# Surrogate-model predictions for materials that may not exist (not first-principles results)

CdCu2GeS4 [I222], (100) surface by ML-r2SCAN+rVV10 → ionization energy 5.54 eV
β-LaScO3/β-(AlxGa1−x)2O3 (x = 0.125) on a (−201) β-Ga2O3 substrate by an ML model of a dielectric-dependent hybrid+SOC (remark: this method failed a lab check) → hole barrier from the first layer into the second 0.30 eV